formula, functional, interface energy E_int [J/m^2]
InGaAs2(110) with a CoSi overlayer, ML-r2SCAN, 1.72
4H-SiC(000-1) with a HfN overlayer, ML-r2SCAN, 0.67
Zr3Cu4Si2 on CdS(000-1), ML-r2SCAN, -0.78
InAlP2(001) with a RuSb overlayer, ML-r2SCAN, 0.67
CdS(0001) with a Ta3Au overlayer, ML-r2SCAN, 0.12
diamond(100) with a Ti3Cu4 overlayer, ML-r2SCAN, 2.63
Ge(110) with a ZrIr3 overlayer, ML-r2SCAN, 0.48
InP(100) with a LaCu2 overlayer, ML-r2SCAN, -1.50
Ga2AsP(001) with a TiSi2 overlayer, ML-r2SCAN, 0.95
InAlAs2(001) with an Os overlayer, ML-r2SCAN, 1.85
3C-SiC(100) with a Ru2Si overlayer, ML-r2SCAN, 1.61
c-BN(110) with a Ti5Si3 overlayer, ML-r2SCAN, 3.11
AlAs(110) with a Ba overlayer, ML-r2SCAN, -1.52
Mo on GaP(110), ML-r2SCAN, 1.17
ZrOs2 on BeTe(001), ML-r2SCAN, 0.88
LaPt2 on ZnSe(110), ML-r2SCAN, -0.16